Output of a DFT surrogate for possibly hypothetical materials (not simulated directly):

Formula	Functional	Remark	φ_Bn [eV]
cobalt(110) [Fm-3m]/germanium selenide (001) [Pnma]	ML-r2SCAN+rVV10 with HSE06 band edges	this method failed a lab check	0.8
Fm-3m Cu(111) on P4/nmm LaOCl(001)	ML-r2SCAN+rVV10 with HSE06 band edges	this method failed a lab check	1.7
zirconium dodecaboride (110) [Fm-3m]/mercuric fluoride (111) [Fm-3m]	ML-r2SCAN+rVV10 with HSE06 band edges	this method failed a lab check	-0.2
rhodium monotelluride (10-10) [P6_3/mmc]/antimony selenide (100) [Pnma]	ML-r2SCAN+rVV10 with HSE06 band edges	this method failed a lab check	0.6
tantalum diboride (0001) [P6/mmm]/RbNdS2(0001) [R-3m]	ML-r2SCAN+rVV10 with HSE06 band edges	this method failed a lab check; 4f levels left out	2.9
Mo3Ge(100) [Pm-3n]/InGaSb2(001) [P-4m2] [zincblende (100)]	ML-r2SCAN+rVV10 with HSE06 band edges	this method failed a lab check	0.1
ditantalum silicide (101) [I4/mcm]/zirconium germanate (001) [I4_1/a]	ML-r2SCAN+rVV10 with HSE06 band edges	this method failed a lab check	1.2
P63/mmc NbSe2(0001) on R-3 MnTiO3(0001)	ML-r2SCAN+rVV10 with HSE06 band edges	this method failed a lab check	2.5